# Values estimated by a neural network for real and hypothetical materials

Calculations on Na2Gd3TaW4O20 (I-4) with ML-r2SCAN meta-GGA yield a formation energy from the elements of -2.9 eV per atom.
Calculations on the (010) surface of Lu2Mg2O5 (Cmcm) (from the bulk band edges) with ML-HSE06 hybrid DFT yield an E_vac − E_VBM of 6.9 eV.